Machine-learning estimates for possibly hypothetical materials (not first-principles results):

With ML-r2SCAN+rVV10 shifted to the HSE06 gap, we obtain for BSe₄Tl in #15 an efficiency of an ideal solar cell 0.5 μm thick by direct absorption of 16.9 %.
With ML-r2SCAN+U shifted to the HSE06 gap, we obtain for KCrF6 in R-3m an efficiency of an ideal solar cell 0.5 μm thick by direct absorption of 2.4 %.
Calculations on cubic double perovskite CrNbO₆Sr₂ with ML-r2SCAN+U shifted to the HSE06 gap yield an efficiency of an ideal solar cell 0.5 μm thick by direct absorption of 0.1 %.
With ML-r2SCAN+U shifted to the HSE06 gap, we obtain for the niobium vanadium oxide NbV₇O₈ in #12 an efficiency of an ideal solar cell 0.5 μm thick by direct absorption of 20.1 %.
With ML-r2SCAN+rVV10 shifted to the HSE06 gap, we obtain for CrH₂O₄V in #31 an efficiency of an ideal solar cell 0.5 μm thick by direct absorption of 4.1 %.
With ML-r2SCAN+rVV10 shifted to the HSE06 gap, we obtain for RbBr in Cmcm an efficiency of an ideal solar cell 0.5 μm thick by direct absorption of 0.0 %.
With ML-r2SCAN+U shifted to the HSE06 gap, we obtain for Sr2Mo3O8 in P63mc an efficiency of an ideal solar cell 0.5 μm thick by direct absorption of 12.7 %.
Calculations on the lutetium platinum nitride Lu₃PtN₇ in #38 with ML-r2SCAN shifted to the HSE06 gap yield an efficiency of an ideal solar cell 0.5 μm thick by direct absorption of 20.0 %.
With ML-r2SCAN shifted to the HSE06 gap with spin–orbit coupling, we obtain for AlBiCl₄Se in #82 an efficiency of an ideal solar cell 0.5 μm thick by direct absorption of 8.1 %.
Calculations on cadmium metatantalate in #71 with ML-r2SCAN shifted to the HSE06 gap yield an efficiency of an ideal solar cell 0.5 μm thick by direct absorption of 0.0 %.
Calculations on the magnesium zinc phosphide Mg₃ZnP₈ in #51 with ML-r2SCAN shifted to the HSE06 gap yield an efficiency of an ideal solar cell 0.5 μm thick by direct absorption of 15.0 %.
Calculations on TlS in I4/mcm with ML-r2SCAN+rVV10 shifted to the HSE06 gap yield an efficiency of an ideal solar cell 0.5 μm thick by direct absorption of 13.1 %.
Calculations on the cesium thallium bismuth chloride CsTlBiCl₆ in #5 with ML-r2SCAN+rVV10 shifted to the HSE06 gap yield an efficiency of an ideal solar cell 0.5 μm thick by direct absorption of 4.6 %.
With ML-r2SCAN+rVV10 shifted to the HSE06 gap, we obtain for RbKBeBr4 in P21/m an efficiency of an ideal solar cell 0.5 μm thick by direct absorption of 0.0 %.
With ML-r2SCAN shifted to the HSE06 gap, we obtain for the sodium copper uranium sulfide NaCuUS₃ in #63 an efficiency of an ideal solar cell 0.5 μm thick by direct absorption of 12.9 %.
With ML-r2SCAN shifted to the HSE06 gap, we obtain for LiTl3Ti2S6 in C2/m an efficiency of an ideal solar cell 0.5 μm thick by direct absorption of 18.5 %.